At the ML-r2SCAN+rVV10 and r2SCAN level, tetragonal FeAsS4 in P-42c shows a maximum IR mode intensity of 698 km/mol.
According to ML-r2SCAN, orthorhombic Al2TiO5(100) in Pnnm (from the bulk band edges) has an electron affinity of 3.82 eV.